Estimates for ideal, clean interfaces

formula & theory & remark & work of separation [J m⁻²] \\
\hline
rhombohedral Ni3Se2(10-11) deposited on cubic YP(100) & ML-r2SCAN+rVV10 & - & 1.37 \\
cubic RuAl(100) deposited on cubic LuRh2(110) & ML-r2SCAN+rVV10 & - & 4.47 \\
cubic LiCl(100) deposited on tetragonal Ca4Bi2O(001) & ML-r2SCAN+rVV10 & - & 0.35 \\
Li(110) on MgWO4(−111) (wolframite structure) & ML-r2SCAN+rVV10 & this method failed a lab check: a work of adhesion's change between two substrates & 1.68 \\
C2/m Nb6C5(110) on P21/m Ir4Si5(100) & ML-r2SCAN+rVV10 & - & 3.21 \\
Fm-3m Ni(111) on Pna21 ZnSiN2(100) & ML-r2SCAN+rVV10 & this method failed a lab check: work of separation & 2.55 \\
AgMg(110) on a C54-type TiSi2(111) substrate & ML-r2SCAN+rVV10 & this method has passed no lab check, and failed one on pairs that react & 1.61 \\
orthorhombic Pd7Se4(010) deposited on orthorhombic LaRh(010) & ML-r2SCAN+rVV10 & - & 2.62 \\
Fm-3m Fe3Si(111) on Pm-3m TmTl(111) & ML-r2SCAN+rVV10 & - & 2.82 \\
cubic TmIn3(100) deposited on orthorhombic AuSn4(010) & ML-r2SCAN+rVV10 & - & 1.58 \\
P63/mmc AuSn(10-10) on I-42d AgAlSe2(110) & ML-r2SCAN+rVV10 & this method failed a lab check: work of separation & 0.88 \\
cubic PaN(100) deposited on cubic C(110) & ML-r2SCAN+rVV10 & this method failed a lab check: work of separation & 3.82 \\
cubic RuAl(100) deposited on orthorhombic Sr3Sn2O7(100) & ML-r2SCAN+rVV10 & this method failed a lab check: work of separation & 1.34 \\
Pnma PdGe(011) on R-3m Ca2PI(0001) & ML-r2SCAN+rVV10 & this method failed a lab check: work of separation & 0.3 \\
La(111) on RhSi(110) (FeSi structure) & ML-r2SCAN+rVV10 & this method has passed no lab check, and failed one on pairs that react & 3.09 \\
cubic LaSn3(110) deposited on tetragonal NbIr(110) & ML-r2SCAN+rVV10 & - & 2.82 \\